Estimated by a model fitted to DFT

ML-predicted r²SCAN+rVV10 predicts that orthorhombic nickel germanide (011) with an orthorhombic zirconium monosilicide (001) overlayer has a work of separation of 2.6 J m⁻². ML-predicted r²SCAN+rVV10 gives simple cubic polonium(100) with a 3C-Ag(111) overlayer a work of separation of 1.1 J m⁻². ML-predicted r²SCAN+rVV10 gives body-centered cubic sodium(110) with a trigonal Ti3O(0001) overlayer a work of separation of 1.4 J m⁻². ML-predicted r²SCAN+rVV10 predicts that enargite-type copper selenophosphate (010) with a monoclinic Ba2Bi2O5(100) overlayer has a work of separation of 0.6 J m⁻².